Machine-learning estimates, not calculations

[estimated HSE06] c-In2O3, Li on In's site next to interstitial Li (remark: shallow levels aren't counted): transition level above valence band (+1/0) = 0.66 eV
[ML-HSE06] diamond, nearest-neighbour configuration of N substituting for C and an interstitial O atom: binding energy with pair and constituents neutral = 2.02 eV
[estimated r2SCAN] SiC, As_Si with a neighbouring V_Si [+2], 4H: migration enthalpy = 6.09 eV
[ML-predicted HSE06] wurtzite GaN, complex of I on the N site and Sb at a Ga site: complex binding energy with E_F at the valence band's top = -1.99 eV
[surrogate HSE06] bulk 2H-MoS2, magnesium at a molybdenum site paired with oxygen substituting for sulfur: E_B (neutral) = 0.86 eV
[ML-predicted HSE06] monoclinic ZrO2, In-on-Zr substitution and Ga occupying one Zr site side by side: binding energy of the -2 complex = -0.02 eV
[ML-estimated r2SCAN] Si [Fd-3m], Ta migration by the interstitial mechanism, diamond-cubic, charge -1: diffusion barrier = 2.32 eV
[estimated r2SCAN] Ge, Cl_int with charge -1, diamond-cubic: migration enthalpy = 1.15 eV
[ML-predicted r2SCAN] BN, Re interstitial in charge state +3, zinc-blende: kinetic barrier to long-range diffusion = 2.66 eV
[ML-estimated HSE06] monoclinic HfO2, nearest-neighbor pair of a W atom occupying a Hf site and As at an O site (remark: shallow levels aren't counted): +1/0 transition level relative to the CBM (downward) = 2.35 eV
[ML-HSE06] anatase TiO2 [I41/amd], nearest-neighbour pair of an empty O lattice site and a single P atom replacing O (remark: shallow levels aren't counted): transition level for +8/+7 relative to the VBM = 1 eV
[surrogate r2SCAN] Y3Al5O12 [Ia-3d], vanadium migration by the interstitial mechanism, garnet, charge +1: migration barrier = 1.01 eV